Properties predicted by machine learning for known or invented materials:

1. Sn21TeS2I24Br12 (space group R-3): ML-r2SCAN+rVV10 ΔE_f -0.58 eV/atom
2. amorphous Si61La24Zr15 oxide: ML-r2SCAN+rVV10 (remark: a learned potential made the glass) tensile modulus 76 GPa
3. amorphous SiO2/HfO2 stack with an oxide layer whose cations are 75% gallium and 25% germanium: ML-DFT (r2SCAN) (remark: a learned potential made the glass; this method failed a lab check; the HfO2 is largely crystalline) threshold voltage shift ΔV_th 0.111 V
4. Pm-3n V3Sn(100) on Pnma SrSnO3(010): ML-r2SCAN+rVV10 with HSE06 band edges (remark: this method failed a lab check) n-type Schottky barrier 0.06 eV